Estimates, from a fitted model

For each compound: ML-estimated Debye characteristic temperature [K]; ML-estimated enthalpy of formation ΔH_f [eV atom⁻¹]
Ti6Ir7Co16 400, -0.35
SrAsSe3 200, -1.0
LaIn5Pd 220, -0.54
Cu0.03TaS1.94Se0.06 250, -1.2
Ge0.63Sn0.37 280, 0.01
SrNi0.1Co1.9Ge2 (I4/mmm) 320, -0.42
Ti2PdS 350, -1.0
CaPd1.9Ni0.1As2 270, -0.75
Sc2MnNiS6 (P21/c) 350, -1.4
La2Co5B4 470, -0.41
Re0.96Be0.04 400, -0.03
Tm4P3N3O21 370, -2.3
ZrNiPb (F-43m) 330, -0.54
Zr5Fe13 410, -0.22
Mo5Si1.94P1.06 450, -0.43
Sm2Mg3Co 250, -0.16
Ba2SnS5 (P21/c) 220, -1.5
LuRhC2 390, -0.45
InC2 310, 0.47
InTiRh2 340, -0.73
Ba0.35Sr0.65Pb3 130, -0.44
Ba2Mn2CuAs2O2 260, -1.5
YBa2Bi2S2O4 240, -2.2
AsFeSi (Pnma) 490, -0.30